Estimates, from a fitted model

For each compound: ML-estimated average volume per atom [Å³ per atom]; ML-estimated formation energy [eV atom⁻¹]; ML-estimated Debye temperature [K]; ML-estimated room-temperature thermal conductivity [W/mK]
Be3Re2H4F10 is 11.50 -2.23 267 2.3
HfSe (P63/mmc) is 18.89 -1.26 338 6.5
GdMgNaO6S is 11.87 -2.72 469 2.3
Zn2.8Cu0.2Ni27Ge14 is 12.20 -0.33 368 12
BiOCl0.8I0.2 is 20.0 -1.27 185 0.9
Cl5Cu is 25.4 -0.37 161 1.6
Ag4InS8 is 21.5 -0.23 200 0.57
Ba3AlTe4Cl is 35.7 -1.80 164 0.62
Al2O7Ti2 is 11.16 -3.32 680 4.5
CoMoH8C2Br2O4 (P21/c) is 12.21 -0.80 252 1.8
F7Tl3Zr is 18.67 -2.79 166 0.64
AlCCl4CuS (P-1) is 24.8 -0.92 172 1.0
NaO8Rb3W2 is 18.54 -2.33 230 1.2
Br3H4NaO6SeSr4 is 17.37 -2.10 253 1.0
ordered Cs2.5Rb1.5Pb9 is 41.1 -0.28 95.9 1.2
AgGdGe2Hf is 19.88 -0.69 271 11
CdNaP is 21.6 -0.45 287 2.4
Al0.02Ga2.98H5 is 13.52 0.03 277 4.3
Li3GaSe2(AsO7)2 is 12.05 -1.54 407 2.3
Eu3MgO8 is 12.98 -2.67 369 3.7
Dy5Nd4S13 is 22.8 -2.36 287 1.5
Zn0.16Mg0.84SiO3 is 10.55 -3.13 725 4.3
Cl3CrH9N3 (P-1) is 11.38 -0.65 329 1.9
Ce2Ge5Re3 is 18.53 -0.50 268 2.7